{"compound": "RhVAl intermetallic", "space_group": "P6₃/mmc", "method": "ML-DFT-r2SCAN", "reflectance (450 nm) [%]": 58.2}
{"compound": "Yb2OsB6", "space_group": "Pbam", "method": "ML-DFT-r2SCAN", "reflectance (450 nm) [%]": 42.6}